Machine-learning estimates for real and hypothetical materials (not simulated directly)

* orthorhombic Sr$_{3}$Ga$_{2}$O$_{6}$ in #42: ML-r2SCAN+rVV10 shifted to the HSE06 gap long-wavelength refractive index 1.87
* SrCa5As4 in C2/m: ML-r2SCAN+rVV10 shifted to the HSE06 gap long-wavelength refractive index 2.74
* monoclinic ordered AgTe$_{0.5}$S$_{1.5}$ in #9: ML-r2SCAN shifted to the HSE06 gap long-wavelength refractive index 2.79
* monoclinic BaCuTaS4 in P21/m: ML-r2SCAN+rVV10 shifted to the HSE06 gap long-wavelength refractive index 2.44
* Y3Cs4PSe8 in R-3m: ML-r2SCAN shifted to the HSE06 gap long-wavelength refractive index 2.43
* tetragonal La$_{2}$YSi$_{6}$N$_{11}$ in #100: ML-r2SCAN shifted to the HSE06 gap long-wavelength refractive index 2.17
* orthorhombic ordered Rb$_{0.5}$Cs$_{0.5}$C in #62: ML-r2SCAN shifted to the HSE06 gap long-wavelength refractive index 1.68
* monoclinic Cd$_{3}$Fe$_{4}$PbF$_{16}$ in #6: ML-r2SCAN+U shifted to the HSE06 gap long-wavelength refractive index 1.63